# Machine-learning estimates for real and hypothetical materials (not simulated directly)

When Ga₂Yb₃As₂S₂ (space group R-3m, rhombohedral) is calculated with ML-HSE, the predicted VBM–CBM gap is 0.5 eV. When Bi₂MgCa₂ (space group Ibam, orthorhombic) is calculated with ML-HSE, the predicted VBM–CBM gap is 0.8 eV. We ran ML-HSE on C₈H₅BrCl₃N₃ (space group P2₁/m, monoclinic) and found that its predicted VBM–CBM gap is 4.2 eV. When ZnMgS₂ (space group Pmn2₁, orthorhombic) is calculated with ML-HSEsol, the predicted VBM–CBM gap is 3.9 eV. When TeS2 (space group R-3m) is calculated with ML-HSE, the predicted VBM–CBM gap is 0.7 eV. When Mg₂Rb₂CsCl₇ (space group I4/mmm, tetragonal) is calculated with ML-HSE, the predicted VBM–CBM gap is 6.2 eV. We ran ML-HSE on ZrAg₄Te₄ (space group I-42m, tetragonal) and found that its predicted VBM–CBM gap is 2.1 eV. When Al₂Na₂Te₃S (space group P1, triclinic) is calculated with ML-HSE, the predicted VBM–CBM gap is 3.3 eV. When Cr₂ScAgO₇ (space group C2, monoclinic) is calculated with ML-HSE, the predicted VBM–CBM gap is 1.5 eV. We ran ML-DD-r2SCANH with spin-orbit coupling on NiP₂S₆ (space group R3, rhombohedral) and found that its predicted VBM–CBM gap is 1.3 eV. When SnGa₂Ba₃F₁₆ (space group P6mm, hexagonal) is calculated with ML-HSE, the predicted VBM–CBM gap is 7.7 eV. When AgAuO₂H₂ (space group Pca2₁, orthorhombic) is calculated with ML-HSE, the predicted VBM–CBM gap is 1.4 eV. We ran ML-HSE on CaMoN3 (space group C2/m) and found that its predicted VBM–CBM gap is 1.6 eV. We ran ML-HSEsol on Ga₆Te₃SeS₂ (space group P2/m, monoclinic) and found that its predicted VBM–CBM gap is 1.5 eV. When TaGaBa₄O₈ (space group Cmmm, orthorhombic) is calculated with ML-HSE, the predicted VBM–CBM gap is 4.8 eV. We ran ML-HSE on Rb₂CsSi₂SbSe₆ (space group P-1, triclinic) and found that its predicted VBM–CBM gap is 2.8 eV. We ran ML-HSE on Hf9Zr5Sn2O32 (space group P1) and found that its predicted VBM–CBM gap is 5.6 eV. We ran ML-HSE on AlFeTh (space group C2/m, monoclinic) and found that its predicted VBM–CBM gap is 0.0 eV. When UScBa₂O₆ (space group Fm-3m, cubic) is calculated with ML-HSE, the predicted VBM–CBM gap is 4.0 eV. When PdLiAs₂S₇ (space group C2, monoclinic) is calculated with ML-HSE, the predicted VBM–CBM gap is 0.8 eV. When PI2F (space group P1) is calculated with ML-HSE, the predicted VBM–CBM gap is 3.1 eV. We ran ML-HSE on NbTe6Cl6 (space group Pbcm) and found that its predicted VBM–CBM gap is 1.3 eV. When Zn2Au2O3 (space group I41/amd) is calculated with ML-HSE, the predicted VBM–CBM gap is 1.4 eV. When NbBa₆S₈ (space group Fm-3m, cubic) is calculated with ML-HSE, the predicted VBM–CBM gap is 1.2 eV. We ran ML-HSE on Cu₂Fe₂Cd₃Np₃I₂₆ (space group P-31m, trigonal) and found that its predicted VBM–CBM gap is 0.7 eV. We ran ML-DD-r2SCANH with spin-orbit coupling on AlScLi₂S₄ (space group C2, monoclinic) and found that its predicted VBM–CBM gap is 3.2 eV. When Al₂GaInHg₂Se₈ (space group P-4, tetragonal) is calculated with ML-HSE06+D3, the predicted VBM–CBM gap is 2.1 eV. We ran ML-HSE on LuMn4GeAs8Se (space group R-3) and found that its predicted VBM–CBM gap is 0.0 eV. We ran ML-HSE on GdSr₂SbO₆ (space group Fm-3m, cubic) and found that its predicted VBM–CBM gap is 5.4 eV. We ran ML-HSE on KTaP₂O₈ (space group P-3, trigonal) and found that its predicted VBM–CBM gap is 5.3 eV. When Zn3MgTe4 (space group P-43m) is calculated with ML-GW (G₀W₀@r2SCAN), the predicted VBM–CBM gap is 2.8 eV. We ran ML-HSE on Sc₃KS₅ (space group C2/m, monoclinic) and found that its predicted VBM–CBM gap is 2.3 eV.